# Neural-network predictions (not simulated directly)

[ML-r²SCAN+rVV10 with HSE06 band edges] ZnGa2S4 (100) [I-4] deposited on CsCl (110) [Pm-3m]: valence-band offset (ZnGa2S4 minus CsCl) = -1.0 eV